Room-temperature ML-estimated lattice constant c of CeB<sub>2</sub>Ni<sub>2</sub>O (space group I4/mmm, no. 139): 0.937 nm